| Crystal | Symmetry | Functional | Interband ε2 (0.5 eV) |
|---|---|---|---|
| Ba2Ca3Si7 | P-62m, no. 189 | ML-DFT (r2SCAN) | 16.2 |
| Hf3Ta4Nb3 | P1, no. 1 | ML-DFT (r2SCAN) | 147 |